Surrogate-model predictions

According to ML-predicted r2SCAN+rVV10, Pb (111) deposited on tetragonal zirconia-type HfO$_{2}$ (101) (remark: this method failed a lab check: a work of adhesion's change between two substrates) has an interface separation energy of 0.5 J/m².
At the ML-predicted r2SCAN+rVV10 level, TiC (100) deposited on Ir$_{3}$Si$_{4}$ (100) shows a work of separation per unit area of 3.2 J/m².
At the ML-predicted r2SCAN+rVV10 level, Ru$_{5}$Si$_{3}$ (110) deposited on Na$_{2}$S (111) (remark: this method failed a lab check: work of separation) shows a work of separation per unit area of 1 J/m².
According to ML-predicted r2SCAN+rVV10, ZrIr$_{3}$ (100) deposited on Pd$_{20}$Te$_{7}$ (01$\bar{1}$2) has a work of separation per unit area of 3.7 J/m².
According to ML-predicted r2SCAN+rVV10, Rb$_{2}$Te (111) deposited on SrBi$_{2}$O$_{4}$ (100) has a work of separation per unit area of 0.2 J/m².
According to ML-predicted r2SCAN+rVV10, FeCo (110) deposited on Hf (10$\bar{1}$0) has a work of separation per unit area of 4.3 J/m².
According to ML-predicted r2SCAN+rVV10, PdHg (110) deposited on NdZn (100) has a work of separation per unit area of 2.5 J/m².
According to ML-predicted r2SCAN+rVV10, TbZn (110) deposited on Cu (110) has a work of separation per unit area of 2.9 J/m².
At the ML-predicted r2SCAN+rVV10 level, Cu$_{3}$Al (001) deposited on Cr (100) shows a work of separation per unit area of 3 J/m².
According to ML-predicted r2SCAN+rVV10, SrNbO$_{3}$ (010) deposited on Ge$_{3}$N$_{4}$ (10$\bar{1}$0) (remark: this method failed a lab check: work of separation) has a work of separation per unit area of 2.7 J/m².
According to ML-predicted r2SCAN+rVV10, CrB$_{4}$ (101) deposited on Sb$_{2}$Se$_{3}$ (100) (remark: this method failed a lab check: work of separation) has a work of separation per unit area of 1 J/m².
At the ML-predicted r2SCAN+rVV10 level, P63/mmc AgAlO2(10-10) on P3121 BaZnO2(01-12) shows a work of separation per unit area of 1 J/m².
According to ML-predicted r2SCAN+rVV10, ZrTe (11$\bar{2}$0) deposited on CaMg$_{2}$As$_{2}$ (10$\bar{1}$1) (remark: this method failed a lab check: work of separation) has a work of separation per unit area of 0.8 J/m².
According to ML-predicted r2SCAN+rVV10, cubic HfO$_{2}$ (111) deposited on Lu$_{2}$WO$_{6}$ (101) has a work of separation per unit area of 1.2 J/m².
At the ML-predicted r2SCAN+rVV10 level, SmRh (100) deposited on CdUO$_{4}$ (010) (remark: this method failed a lab check: work of separation) shows a work of separation per unit area of 3 J/m².
At the ML-predicted r2SCAN+rVV10 level, I4/mcm Ta2Ni(101) on P4/mmm TiAl(101) shows a work of separation per unit area of 4.2 J/m².
According to ML-predicted r2SCAN+rVV10, Pnnm Ti2Se(010) on P63/mmc Os(0001) has a work of separation per unit area of 4.1 J/m².
At the ML-predicted r2SCAN+rVV10 level, Nb$_{3}$Sn (110) deposited on CuGaS$_{2}$ (110) (remark: this method failed a lab check: work of separation) shows a work of separation per unit area of 3.1 J/m².
At the ML-predicted r2SCAN+rVV10 level, TaB$_{2}$ (0001) deposited on HoMg (110) shows a work of separation per unit area of 3.8 J/m².
At the ML-predicted r2SCAN+rVV10 level, Ag (100) deposited on YCuS$_{2}$ (100) (remark: this method failed a lab check: work of separation) shows a work of separation per unit area of 0.9 J/m².
At the ML-predicted r2SCAN+rVV10 level, Ti$_{3}$InN (100) deposited on monoclinic Ga$_{2}$O$_{3}$ (100) (remark: this method failed a lab check: work of separation) shows a work of separation per unit area of 2.6 J/m².
According to ML-predicted r2SCAN+rVV10, Nb$_{3}$B$_{4}$ (101) deposited on 1T'-MoTe$_{2}$ (001) has a work of separation per unit area of 1.6 J/m².
According to ML-predicted r2SCAN+rVV10, Ge (110) deposited on La$_{2}$Zr$_{2}$O$_{7}$ (110) has a work of separation per unit area of 0.9 J/m².
According to ML-predicted r2SCAN+rVV10, Pnma MoGe2(100) on P-62m CaAgAs(10-10) (remark: this method failed a lab check: work of separation) has a work of separation per unit area of 1.9 J/m².
According to ML-predicted r2SCAN+rVV10, Cu (110) deposited on CoB (110) has a work of separation per unit area of 3.5 J/m².
According to ML-predicted r2SCAN+rVV10, NbC (100) deposited on PaAs$_{2}$ (001) has a work of separation per unit area of 1.1 J/m².
According to ML-predicted r2SCAN+rVV10, ZnAl$_{2}$S$_{4}$ (100) deposited on B (01$\bar{1}$2) has a work of separation per unit area of 2.9 J/m².
According to ML-predicted r2SCAN+rVV10, Cmcm Zr3AlN(001) on I-4 Ti3Ge(110) has a work of separation per unit area of 2.9 J/m².
At the ML-predicted r2SCAN+rVV10 level, LaRu$_{2}$ (110) deposited on PdCoO$_{2}$ (0001) shows a work of separation per unit area of 4.5 J/m².
According to ML-predicted r2SCAN+rVV10, HfW$_{2}$ (100) deposited on cubic ZnS (100) (remark: this method failed a lab check: work of separation) has a work of separation per unit area of 3.6 J/m².
At the ML-predicted r2SCAN+rVV10 level, P21/m Ir4Si5(001) on P63/mmc Er(0001) shows a work of separation per unit area of 4.2 J/m².
According to ML-predicted r2SCAN+rVV10, Pm-3m HoHg(111) on P63/mmc Ti2AlN(0001) has a work of separation per unit area of 3.2 J/m².